{"compound": "largely disordered HfNi on a-ZrO₂", "method": "ML-r²SCAN", "remark": "a learned potential made the glass", "unrelaxed work of adhesion [J m⁻²]": 4.53}
{"compound": "ZnTl on a-ZrO₂, interfacial oxygen 4.5 nm⁻²", "method": "ML-r²SCAN", "remark": "a learned potential made the glass", "unrelaxed work of adhesion [J m⁻²]": 2.51}